| formula | space group | system | functional | remark | result |
|---|---|---|---|---|---|
| Rb<sub>3</sub>Na<sub>4</sub>P<sub>3</sub>H<sub>3</sub>S<sub>15</sub> | C2/m | sulfur vacancy, under the most favorable growth conditions for the defect | ML-r2SCAN with HSE06 band edges | further charges may be stable | defect formation energy at mid-gap 0.61 eV |
| a-TaB (atomic ratio Ta:B = 82:18) | - | - | ML-DFT-r2SCAN | a learned potential made the glass | E<sub>form</sub> -0.03 eV atom⁻¹ |
| Mg<sub>2</sub>TaBO<sub>6</sub> | Pnma | - | ML-DFT-r2SCAN | - | ΔE<sub>f</sub> -2.99 eV atom⁻¹ |
| YB2 on c-BN(001) | - | - | ML-r2SCAN with HSE06 band edges | this method failed a lab check | n-type barrier height 3.05 eV |
| amorphous Si54Mg40Y6 oxide | - | - | ML-r2SCAN with HSE06's shift | a learned potential made the glass; this method failed a lab check | predicted Tauc band gap 6.18 eV |
| Ti<sub>3</sub>MoRuN<sub>5</sub> | P6<sub>3</sub>/mmc | (20-21) face | an ML model of the study of adsorption in HSE06+D4 (starting from r2SCAN's structures) | - | adsorption energy E<sub>ads</sub> of OH calculated using HSE06 with the D4 dispersion correction -1.70 eV |
| Ra3Gd5As12 | Pm | - | ML-r2SCAN+rVV10 | - | ΔE<sub>f</sub> -1.22 eV atom⁻¹ |
| CuGa2O3(OH) | C2/m | - | ML-DFT-r2SCAN | - | ΔE<sub>f</sub> -1.57 eV atom⁻¹ |